Within ML-r2SCAN+rVV10 with HSE06 band edges, trigonal BaMg2P2(10-11) with a monoclinic MgV2O6(10-1) overlayer is found to have a VBO (film relative to the substrate) of -3.37 eV.

C2/c Ba2ZnO3(001) on P-4m2 AlInP2(001) [zincblende (100)] was studied in ML-r2SCAN+rVV10 with HSE06 band edges, where its VBO (film relative to the substrate) equals -1.87 eV.

Within ML-r2SCAN+rVV10 with HSE06 band edges, tetragonal Ga2AsP(001) [zincblende (100)] with a trigonal SiO2(10-10) overlayer is found to have a VBO (film relative to the substrate) of -3.50 eV.

rhombohedral RbLaSe2(0001) with a monoclinic V2O5(001) overlayer, coincidence cell 2 was studied in ML-r2SCAN+rVV10 with HSE06 band edges, where its VBO (film relative to the substrate) equals -2.29 eV.

Within ML-r2SCAN+rVV10 with HSE06 band edges, stannite Cu2CdSnTe4(101) with an orthorhombic Sb2S3(100) overlayer is found to have a VBO (film relative to the substrate) of -1.07 eV.

Within ML-r2SCAN+rVV10 with HSE06 band edges, Fdd2 Sr3As4(010) on F-43m BeSe(110) is found to have a VBO (film relative to the substrate) of 1.59 eV.

Within ML-r2SCAN+rVV10 with HSE06 band edges, rhombohedral GaF3(01-12) with an orthorhombic RuP2(010) overlayer is found to have a VBO (film relative to the substrate) of 4.99 eV.

Within ML-r2SCAN+rVV10 with HSE06 band edges, trigonal GaPO4(0001) with a cubic K2O(110) overlayer is found to have a VBO (film relative to the substrate) of 3.48 eV.

Within ML-r2SCAN+rVV10 with HSE06 band edges, cubic ZnGa2O4(110) with a cubic CdSe(110) overlayer, coincidence cell 2 is found to have a VBO (film relative to the substrate) of 2.09 eV.

Within ML-r2SCAN+rVV10 with HSE06 band edges, orthorhombic Ca2Ge(100) with a tetragonal BaMoO4(001) overlayer is found to have a VBO (film relative to the substrate) of -5.23 eV.

orthorhombic Si2CN4(100) with an InSe(0001) (P-6m2) overlayer was studied in ML-r2SCAN+rVV10 with HSE06 band edges, where its VBO (film relative to the substrate) equals 1.45 eV.

I4mm BaSrTi2O6(100) [perovskite (110)] on P63/mmc LiO(10-10), fit 3 was studied in ML-r2SCAN+rVV10 with HSE06 band edges, where its VBO (film relative to the substrate) equals -0.98 eV.

hexagonal GaS(0001) with a rhombohedral GeTe(11-20) overlayer was studied in ML-r2SCAN+rVV10 with HSE06 band edges, where its VBO (film relative to the substrate) equals 1.37 eV.

Within ML-r2SCAN+rVV10 with HSE06 band edges, orthorhombic ScAlN2(100) [wurtzite (11-20)] with a hexagonal MoS2(0001) overlayer, coincidence cell 3 is found to have a VBO (film relative to the substrate) of -0.30 eV.

P63mc InN(10-10) on P21/c TaON(11-1) was studied in ML-r2SCAN+rVV10 with HSE06 band edges, where its VBO (film relative to the substrate) equals 0.80 eV.

Within ML-r2SCAN+rVV10 with HSE06 band edges, rhombohedral GdOF(0001) with an orthorhombic ScAlN2(010) [wurtzite (10-10)] overlayer (remark: 4f levels left out) is found to have a VBO (film relative to the substrate) of 2.76 eV.

orthorhombic ZnSiN2(100) with an orthorhombic Cs2P3(001) overlayer was studied in ML-r2SCAN+rVV10 with HSE06 band edges, where its VBO (film relative to the substrate) equals 3.40 eV.

Within ML-r2SCAN+rVV10 with HSE06 band edges, cubic La2Hf2O7(110) with an orthorhombic Si2N2O(010) overlayer is found to have a VBO (film relative to the substrate) of 0.81 eV.

Within ML-r2SCAN+rVV10 with HSE06 band edges, Pnma BeAl2O4(010) on F-43m ErNiSb(110), fit 2 (remark: 4f levels left out) is found to have a VBO (film relative to the substrate) of -5.07 eV.

Within ML-r2SCAN+rVV10 with HSE06 band edges, Pnma Mg2SiO4(100) on Fm-3m CeO2(111) is found to have a VBO (film relative to the substrate) of 0.07 eV.

Within ML-r2SCAN+rVV10 with HSE06 band edges, Fd-3m Ge(110) on Cm B4C(010) is found to have a VBO (film relative to the substrate) of 1.60 eV.

Within ML-r2SCAN+rVV10 with HSE06 band edges, chalcopyrite CuAlTe2(110) with a pyrochlore Gd2Sn2O7(110) overlayer (remark: 4f levels left out) is found to have a VBO (film relative to the substrate) of -2.74 eV.

cubic NaCl(100) with a half-Heusler LiZnP(110) overlayer was studied in ML-r2SCAN+rVV10 with HSE06 band edges, where its VBO (film relative to the substrate) equals 4.08 eV.

Within ML-r2SCAN+rVV10 with HSE06 band edges, monoclinic InTaO4(010) with a HfO2(001) (Pbca) overlayer is found to have a VBO (film relative to the substrate) of 0.18 eV.